Estimated by a model fitted to DFT

monoclinic HfO2 (P21/c), Sr occupying one Hf site in the first coordination shell of As occupying one Hf site by surrogate HSE06 (remark: shallow levels aren't counted) -> transition level above valence band (+2/+1) 0.28 eV
monoclinic Ga2O3, Hf on Ga's site next to interstitial N by ML-predicted HSE06 (remark: shallow levels aren't counted) -> transition level above valence band (+2/+1) 1.82 eV